Estimates, from a fitted model

Columns: ML-estimated volume per atom [Å³]; ML-estimated hardness [HV]; ML-estimated shear modulus [GPa]; ML-estimated modulus of elasticity [GPa]
GaTeH6C2Cl3, 16.55, 104, 4.70, 12.1
Mo5SiGe2, 14.65, 1012, 114, 303
LaMn0.2Ni2.8S4, 17.27, 409, 44.0, 111
C2/m Y4N2Se2O, 19.80, 661, 45.3, 119
NaCs2ScF6, 17.62, 208, 21.6, 53
I-43m Ti7Ga3, 16.38, 729, 60, 159
C6O5Cl4I2, 20.1, 135, 4.84, 12.1
CsCu2P3H2C3O, 18.68, 305, 10.2, 25.8
Rb2CaVAs2O9, 15.77, 425, 28.1, 72
PrCoSi2, 17.30, 679, 63, 164
TaAs2C16Br4, 22.4, 365, 7.2, 17.7
S6SnC4Cl2N2, 23.0, 129, 5.4, 13.3
EuAl3Pb3O9, 15.55, 585, 37.3, 95
Imm2 Ag2ZnAl0.75Sc0.25F7, 12.94, 294, 25.3, 66
HfSi0.15Ge0.85O4, 10.49, 1358, 98, 259
cobalt tetraphosphide (CoP4), 14.61, 1199, 112, 269